Estimated by a model fitted to DFT

Formula	Method	Remark	Result
Im-3m Na(100) on Pnma Nb2C(201)	ML-r2SCAN+rVV10	-	work per unit area to separate the interface into two free surfaces 1.29 J/m^2
cubic ZnAl₂O₄(110) on cubic Cu₃TaSe₄(110)	ML-r2SCAN+rVV10	-	work per unit area to separate the interface into two free surfaces 1.17 J/m^2
cubic Ir(111) on cubic BAs(111)B	ML-r2SCAN+rVV10	this method failed a lab check: work of separation	work per unit area to separate the interface into two free surfaces 3.32 J/m^2
cubic RbCl(100) on hexagonal MgTe(101̄0)	ML-r2SCAN+rVV10	-	work per unit area to separate the interface into two free surfaces 0.39 J/m^2
fcc Pb(110) on perovskite YScO₃(110)	ML-r2SCAN+rVV10	this method failed a lab check: work of separation	work per unit area to separate the interface into two free surfaces 0.69 J/m^2
α-V₃S(110) on L12 ScRh₃(110)	ML-r2SCAN+rVV10	-	work per unit area to separate the interface into two free surfaces 3.91 J/m^2
tetragonal Cu₂HgGeS₄(001) on cubic PbS(100)	ML-r2SCAN+rVV10	-	work per unit area to separate the interface into two free surfaces 0.5 J/m^2
cubic HfW₂(100) on cubic Ge(100)	ML-r2SCAN+rVV10	this method failed a lab check: work of separation	work per unit area to separate the interface into two free surfaces 3.77 J/m^2
P6/mmm ScB2(0001) on Pm-3m TbMg(100)	ML-r2SCAN+rVV10	-	work per unit area to separate the interface into two free surfaces 3.99 J/m^2
I41/a BaMoO4(001) on I4/mmm Ba2ZnN2(001)	ML-r2SCAN+rVV10	-	work per unit area to separate the interface into two free surfaces 0.79 J/m^2
Tl(0001) on ZrO2(101) (tetragonal zirconia structure)	ML-r2SCAN+rVV10	this method failed a lab check: a work of adhesion's change between two substrates	reversible work per unit area to separate the interface into two free surfaces 0.49 J/m^2
cubic HfB₁₂(100) on monoclinic HfS₃(001)	ML-r2SCAN+rVV10	this method failed a lab check: work of separation	work per unit area to separate the interface into two free surfaces 0.82 J/m^2
cubic Yb(111) on tetragonal CaHCl(001)	ML-r2SCAN+rVV10	this method failed a lab check: work of separation	work per unit area to separate the interface into two free surfaces 0.34 J/m^2
film of Sn(100) on CaO(110)	ML-r2SCAN+rVV10	this method failed a lab check: a work of adhesion's change between two substrates	reversible work per unit area to separate the interface into two free surfaces 1.13 J/m^2
tetragonal CdGeAs₂(110) on tetragonal AgInS₂(110)	ML-r2SCAN+rVV10	-	work per unit area to separate the interface into two free surfaces 1.18 J/m^2
P4/mmm CuAu(101) on R32 Ni3S2(10-11)	ML-r2SCAN+rVV10	-	work per unit area to separate the interface into two free surfaces 1.52 J/m^2
Pnma CuSbS2(001) on P63mc ZnS(10-10) [4H polytype]	ML-r2SCAN+rVV10	-	work per unit area to separate the interface into two free surfaces 0.6 J/m^2
B2 HoRh(100) on tetragonal Ba₂SnO₄(001)	ML-r2SCAN+rVV10	this method failed a lab check: work of separation	work per unit area to separate the interface into two free surfaces 1.21 J/m^2
Ce(001) on Y2Si2O7(110) (thortveitite structure)	ML-r2SCAN+rVV10	this method failed a lab check: a work of adhesion's change between two substrates	reversible work per unit area to separate the interface into two free surfaces 1.28 J/m^2
hexagonal Nb₂AlC(0001) on hexagonal Ni₃N(0001)	ML-r2SCAN+rVV10	-	work per unit area to separate the interface into two free surfaces 5.64 J/m^2
R-3c Al2O3(01-12) on Fm-3m Na2Se(110)	ML-r2SCAN+rVV10	-	work per unit area to separate the interface into two free surfaces 0.93 J/m^2
cubic MgAu(110) on tetragonal NbTe₄(100)	ML-r2SCAN+rVV10	-	work per unit area to separate the interface into two free surfaces 0.89 J/m^2
hexagonal Cr₂AlC(0001) on tetragonal LuPO₄(110)	ML-r2SCAN+rVV10	this method failed a lab check: work of separation	work per unit area to separate the interface into two free surfaces 1.37 J/m^2
orthorhombic Ag₃Sn(100) on cubic K₂SnCl₆(111)	ML-r2SCAN+rVV10	this method failed a lab check: work of separation	work per unit area to separate the interface into two free surfaces 0.3 J/m^2